a-NbSiGeOx (Nb:Si:Ge = 39:36:25)
functional: ML-r²SCAN+rVV10
remark: a learned potential made the glass
mass density: 3.31 g/cm³

amorphous aluminum strontium zirconium oxide (Sr/(Al+Sr+Zr) = 0.18, Zr/(Al+Sr+Zr) = 0.06)
functional: ML-r²SCAN+rVV10
remark: a learned potential made the glass
mass density: 3.49 g/cm³